compound	symmetry	method	plasmonic figure of merit −ε′/ε″ at 633 nm
Pd2MgCaGe2	P-3m1	ML-r2SCAN meta-GGA	0.86
NbZn15CuTePd5	P4/mmm	ML-r2SCAN meta-GGA	0.46
Ni6IrSc	P4/mmm	ML-r2SCAN meta-GGA	0.20
Sr2Rh4InGe3	P-4m2	ML-r2SCAN meta-GGA	0.40
AuRu2AgLa2Ca	P2/m	ML-r2SCAN meta-GGA	0.08
WY5Pt2	I4/mmm	ML-r2SCAN meta-GGA	0.12
Fe2Sc2YGe2As2	Pc	ML-r2SCAN meta-GGA	0.00
Ba2Zn3In	Fmmm	ML-r2SCAN meta-GGA	1.02
Ag3In2Sc13Zr9	Pmma	ML-r2SCAN meta-GGA	0.23
Ir5Mo4V	Pmmm	ML-r2SCAN meta-GGA	0.00
V4AlGe	P3m1	ML-r2SCAN meta-GGA	0.00
Rh7In	I4/mmm	ML-r2SCAN meta-GGA	0.99
Al3NiCa2	R-3m	ML-r2SCAN meta-GGA	0.53
AlGa4Zr	P2/c	ML-r2SCAN meta-GGA	0.12
Cu3Fe6Al5Y2	I4/mmm	ML-r2SCAN meta-GGA	0.16
ZnCu8Ca3	P6/mmm	ML-r2SCAN meta-GGA	1.19
Pd7Ag3	C2/m	ML-r2SCAN meta-GGA	0.60
AuCo2	Cmmm	ML-r2SCAN meta-GGA	0.57
RuDyGeSi	P21/m	ML-r2SCAN meta-GGA	0.01
Sr7Mg12Zn4Au6	P21/c	ML-r2SCAN meta-GGA	1.15
Au8Pt2Ni15Zn5Al	P-6m2	ML-r2SCAN meta-GGA	0.49
InZnTi2	P4/mmm	ML-r2SCAN meta-GGA	0.01
MnGaCu6	P4/mmm	ML-r2SCAN meta-GGA	0.92
Ru2GeTe	Pmc21	ML-r2SCAN meta-GGA	0.00
Mg3Al2RhIn3	P-62m	ML-r2SCAN meta-GGA	0.33
Ca4Al44PdAu3	Cm	ML-r2SCAN meta-GGA	0.82
Pt2Al2Mn5	P21/m	ML-r2SCAN meta-GGA	0.04
InAg6Zn	P4/mmm	ML-r2SCAN meta-GGA	2.82
GaAu2Ca2	Immm	ML-r2SCAN meta-GGA	1.15
BiAu3Ba	C2/m	ML-r2SCAN+rVV10	0.25
La5OIn2	Immm	ML-r2SCAN meta-GGA	0.31
W7Fe2Zn8Ti15	P4/mmm	ML-r2SCAN meta-GGA	0.02